* GeTeSeS in P21/m, No. 11: ML-r2SCAN+rVV10 Im ε_inter at ħω = 0.5 eV 2.15